## a-B0.56Si0.39Zr0.05Ox
ML-r2SCAN+rVV10 results
remark: a learned potential made the glass
material density: 2.2 g/cm^3

## monoclinic MgGe3BP3 in No. 9, Vac_P⁰, P-rich
ML-DFT (r2SCAN) results
formation energy: 2.5 eV

## a-B0.42Hf0.36Si0.15La0.07Ox
ML-r2SCAN+rVV10 results
remark: a learned potential made the glass
elastic modulus: 80 GPa

## TiAl4C4 in P3m1, neutral Al vacancy, Al-rich
ML-DFT (r2SCAN) results
formation energy: 3.3 eV